amorphous germanium-silicon-tellurium-selenium (13 at.% Ge, 20 at.% Si, 44 at.% Te and 23 at.% Se) by ML-HSE (remark: a learned potential made the glass) => predicted E_g excluding tail states 1.8 eV
amorphous Si-Ta-La-O (cation ratio Si:Ta:La = 67:27:6) by ML-r²SCAN (remark: a learned potential made the glass) => predicted E_g (with band tails) 4.1 eV